formula  symmetry  case  theory  remark  result
amorphous Ti$_{51}$Zn$_{27}$As$_{22}$ (at.%)  -  -  ML-r2SCAN+rVV10  a learned potential made the glass  density 5.7 g/cm³
Ca31ZnO32  I4/mmm  -  ML-r²SCAN  without LO-TO splitting  highest-frequency Γ mode without LO–TO splitting 514 cm^-1
NbRh$_{2}$Au  P4/mmm, no. 123  (102) surface plane  ML-r²SCAN  -  surface energy γ 2.0 J m-2
Fm$\bar{3}$m Pt (111) deposited on I4/mmm Bi$_{2}$O$_{2}$Se (101)  -  -  ML-r2SCAN+rVV10  this method failed a lab check  work of separation per unit area 1.3 J m-2